orthorhombic antiperovskite Ca3AsN was studied in ML-HSE06, where its estimated E_gap with SO coupling equals 1.7 eV.
Within ML-r2SCAN, SrPdPt2Si2 in P-3m1 is found to have an estimated E_gap with SO coupling of 0.0 eV.
Pu2(AsN2)3 in C2/m was studied in ML-r2SCAN, where its estimated E_gap with SO coupling equals 0.0 eV.
Within ML-r2SCAN, Bi10Sn4O3 in I4/mmm is found to have an estimated E_gap with SO coupling of 0.0 eV.
Within ML-HSE06, BeZrSiO5 in P2_1/c is found to have an estimated E_gap with SO coupling of 6.2 eV.
BaAs2 in P2_1/c was studied in ML-HSE06, where its estimated E_gap with SO coupling equals 0.9 eV.
Zn6RuPt5 in Immm was studied in ML-r2SCAN, where its estimated E_gap with SO coupling equals 0.0 eV.
TlTbSe2 in R-3m was studied in ML-r²SCAN+rVV10 (remark: 4f levels left out), where its estimated E_gap with SO coupling equals 1.3 eV.
Within ML-r²SCAN+U+rVV10, Li2TlMgCl6 in R3 is found to have an estimated E_gap with SO coupling of 1.1 eV.
Al2SnBPO8 in P21 was studied in ML-HSE06, where its estimated E_gap with SO coupling equals 5.2 eV.
Within ML-r2SCAN, In4Ga8Ni9Ru3 in P3m1 is found to have an estimated E_gap with SO coupling of 0.0 eV.
Within ML-GW (G0W0 from r²SCAN), Mg3AsN in Pnma is found to have an estimated E_gap with SO coupling of 2.5 eV.
Tl2Sn3S6 in C2/m was studied in ML-r²SCAN+rVV10, where its estimated E_gap with SO coupling equals 0.0 eV.
Within ML-r2SCAN, Co4Pd2Pt3 in C2/m is found to have an estimated E_gap with SO coupling of 0.0 eV.
Within ML-HSE06, Ba3LaInS6 in R-3c is found to have an estimated E_gap with SO coupling of 3.3 eV.
La2Hg3Ge6 in P-62m was studied in ML-r2SCAN, where its estimated E_gap with SO coupling equals 0.0 eV.
Within ML-r²SCAN+U, strontium metaniobate (SrNb2O6) in Aea2 is found to have an estimated E_gap with SO coupling of 2.6 eV.
Within ML-HSE06, NaTl2ScCl6 in P2_1/c is found to have an estimated E_gap with SO coupling of 4.7 eV.
AcAsSe4 in P-1 was studied in ML-HSE06, where its estimated E_gap with SO coupling equals 1.6 eV.
Within ML-r2SCAN, Ni2PtSi4 in R-3m is found to have an estimated E_gap with SO coupling of 0.0 eV.
Within ML-r2SCAN, Al5HfCu6 in Cmmm is found to have an estimated E_gap with SO coupling of 0.0 eV.
C12H12AgIO3S in P21 was studied in ML-HSE06, where its estimated E_gap with SO coupling equals 3.9 eV.
Na2ThUN4 in P2/m was studied in ML-r2SCAN, where its estimated E_gap with SO coupling equals 1.1 eV.
BaFe3AsO7 in R-3m was studied in ML-r²SCAN+U, where its estimated E_gap with SO coupling equals 1.7 eV.
SiPd4Au3 in I4/mmm was studied in ML-r2SCAN, where its estimated E_gap with SO coupling equals 0.0 eV.
Within ML-HSE06, CsBa2AsO in Pnma is found to have an estimated E_gap with SO coupling of 1.4 eV.
Within ML-HSE06, SrPbF4 in P2_1 is found to have an estimated E_gap with SO coupling of 5.4 eV.
Within ML-r2SCAN, LaAg3P6Pd3Au2 in P4/nmm is found to have an estimated E_gap with SO coupling of 0.0 eV.
Ni2ZrSe4 in Pnma was studied in ML-HSE06, where its estimated E_gap with SO coupling equals 0.8 eV.
Within ML-HSE06, Ba2NbO3N in P2_1 is found to have an estimated E_gap with SO coupling of 3.0 eV.
Cs2Li2TiSe4 in P-1 was studied in ML-HSE06, where its estimated E_gap with SO coupling equals 2.9 eV.
Within ML-r2SCAN, Ca2PdGe in Amm2 is found to have an estimated E_gap with SO coupling of 0.0 eV.